Estimates, from a fitted model

Each compound, then its ML-estimated low-frequency dielectric constant
Ba2ScAsSnO8 is 13.8
MgTeO4 is 10.1
CaTiNb2O8 is 32.8
Gd2MnZnO6 is 20.5
CdZrNb2O8 is 27.1
BeFeGeHO5 is 10.4
Pr2La2Nb2Sn4O19 is 21.6
Eu3RhO5 is 18.1
Ga0.85B0.15F3 is 6.0
Na2SnTe3 (Imm2, no. 44) is 15.7
Y2CoSeO6 is 11.9
Cs2Pd0.92Pt0.08Cl6 is 5.3
AlZnInO4 is 9.5
O12Sr3Ta3Y is 28.5
SrCe2PdO5 is 21.8
Ba2NbFe0.06In0.94La0.036O6.05 is 31.9
K3LuSi3H2O10 is 6.8
DyFeS3 (Pnma, no. 62) is 21.2
RbAuI4 is 7.7
Sr0.1Ba0.9O is 45.1
TlSbP2O7 (P21/c, no. 14) is 12.5
Mg0.88Fe0.12O is 10.6
Ba2YNbFe6O15 is 21.2
Sb4Si3O12 is 9.6